Neural-network predictions (not first-principles results).

Calculations on a-Zn22.4Si18.4O59.2 with ML-r²SCAN with HSE06's shift (remark: a learned potential made the glass; this method failed a lab check) yield a predicted Tauc gap of 3.93 eV.
Calculations on the gallium lanthanum tungsten oxide GaLaWO6 (space group P-31c) with ML-r²SCAN yield a Tr(κ_L)/3 of the isotopically pure material at 300 K (BTE, r2SCAN functional) of 2.87 W m⁻¹ K⁻¹.
With ML-r²SCAN, we obtain for the strontium nickel uranium sulfide SrNiUS3 (space group Cmcm) a predicted bandgap of 0.00 eV.
Calculations on Sr-site Na in strontium hydride fluoride (SrHF) (space group P4/nmm) (in the growth that favours it most) with ML-r²SCAN with HSE06 band edges (remark: further charges may be stable) yield a defect formation energy at mid-gap of 0.95 eV.
With ML-HSE06+SOC, we obtain for the AlxGa1−xAs (x = 0.4375)/InxGa1−xAs (x = 0.0625) heterojunction (substrate: Ge(110)) (remark: this method failed a lab check) an E_c(In0.0625Ga0.9375As) - E_c(Al0.4375Ga0.5625As) of -0.42 eV.
Calculations on Co15RhAl4 intermetallic (space group P4/mmm) with ML-r²SCAN yield a free-carrier plasma frequency of 4.34 eV.
With ML-r²SCAN with HSE06 band edges, we obtain for O-site Cl in ordered Mg0.125Cd0.875O (space group P3m1) (remark: further charges may be stable) a (+/0) CTL above the VBM of 1.40 eV.
Calculations on C on Zr's site in ZrF4 (space group P21/c) with ML-r²SCAN with HSE06 band edges (remark: further charges may be stable) yield a (+/0) CTL above the VBM of 2.16 eV.
With ML-r²SCAN, we obtain for LuScPd2 intermetallic (space group Cmmm) a K_0 of 114 GPa.
Calculations on the (0001) surface of Ca5Po3 (space group R-3m) with ML-RPBE yield a ΔE_S (RPBE) of -2.68 eV.
With ML-r²SCAN, we obtain for the magnesium scandium gallium oxide Mg3ScGaO6 (space group R3m) a static dielectric constant κ of 9.6.
With ML-r²SCAN+rVV10, we obtain for monoclinic ZrTe3 (001) deposited on hexagonal CdS (0001)A (remark: this method failed a lab check) an ideal work of separation of 0.36 J/m2.
Calculations on the lanthanum iridium boride LaIr2B2 (space group I4/mmm) with ML-r²SCAN yield a free-carrier plasma frequency of 4.40 eV.
With ML-HSE06+SOC, we obtain for the CdxMg1−xSe (x = 0.875)/GaAs1−xSbx (x = 0.8125) heterojunction (substrate: AlAs(110)) (remark: this method failed a lab check) an E_v(Cd0.875Mg0.125Se) - E_v(GaAs0.1875Sb0.8125) of -1.61 eV.
With ML-r²SCAN+rVV10 with HSE06 band edges, we obtain for TiSi2 (010) (Cmcm)/cubic HfPdSn (110) (remark: this method failed a lab check) a Schottky barrier to the conduction band of 0.18 eV.
Calculations on bilayer InTeI with ML-r²SCAN+rVV10 (remark: this method failed a lab check) yield a W_sep of 0.197 J/m2.